Properties predicted by machine learning for possibly hypothetical materials (not simulated directly).

compound; symmetry; case; method; remark; result
UZr₂C₃ (uranium zirconium carbide); #59; -; ML-GGA-PBEsol; -; electrical resistivity at 300 K 42.2 uOhm cm
LaAl0.25Sc0.75O3/CaTi0.75Ge0.25O3 on SrTiO3(001); -; -; an ML model of a dielectric-dependent hybrid+SOC; this method failed a lab check; conduction band offset of CaTi₀.₇₅Ge₀.₂₅O₃ with respect to LaAl₀.₂₅Sc₀.₇₅O₃ -2.46 eV
Sr₂LaNbO₆ (strontium lanthanum niobium oxide); #12; (111) slab, from the bulk band edges; ML-HSE06; -; ionization energy 6.49 eV
EuAgAs (europium silver arsenide); #194; -; ML-r²SCAN; -; formation enthalpy -0.92 eV atom⁻¹